Machine-learning estimates for materials that may not exist.

| formula | method | interface energy [J/m²] |
|---|---|---|
| Ti4P3 on Si(111) | ML-r²SCAN | 1.1 |
| interface between CoIn2 and In2AsP (001) | ML-r²SCAN | 0.6 |
| YB12 on GaN(10-10) | ML-r²SCAN | 1.9 |
| interface between ZrAl3 and α-Ga2O3 (0001) | ML-r²SCAN | -3.0 |
| interface between TaPt2 and InAs (100) | ML-r²SCAN | 1.1 |
| interface between Ti3Pd5 and AlN (10-10) | ML-r²SCAN | 1.8 |
| interface between GdB6 and AlN (0001) | ML-r²SCAN | 2.1 |
| interface between TaRu and 6H-SiC (000-1) | ML-r²SCAN | 1.2 |
| interface between Pt2Ga3 and AlGaN2 (0001) | ML-r²SCAN | 1.4 |
| interface between Na and InAlP2 (110) | ML-r²SCAN | -0.5 |
| interface between Ni2B and Si (100) | ML-r²SCAN | 0.5 |
| interface between ZrC and Si (100), with Bi segregation | ML-r²SCAN | 1.2 |
| interface between ZrPd3 and BP (110) | ML-r²SCAN | 1.9 |
| interface between GdB2 and 4H-SiC (0001) | ML-r²SCAN | 1.5 |
| interface between Hf2Cu and Ge (111) | ML-r²SCAN | -0.3 |
| interface between Gd3Si5 and c-BN (001) | ML-r²SCAN | 3.1 |
| interface between ErPt3 and Si (110), with In segregation | ML-r²SCAN | -0.2 |
| interface between ScNiGa2 and CdS (0001) | ML-r²SCAN | -0.7 |
| interface between Ti3Pd5 and diamond (110) | ML-r²SCAN | 3.3 |
| Er5Si3 on Si(110), with segregated Zr | ML-r²SCAN | 0.2 |
| interface between ScAu and 4H-SiC (000-1) | ML-r²SCAN | 1.5 |
| interface between YNi5 and AlGaN2 (0001) | ML-r²SCAN | 1.2 |
| OsO2 on AlGaN2(000-1) | ML-r²SCAN | -2.3 |
| interface between Er5Ga3 and 4H-SiC (000-1) | ML-r²SCAN | 1.3 |